SrAlSnF (P3m1) / ML-r2SCAN meta-GGA / ΔE_f -1.76 eV per atom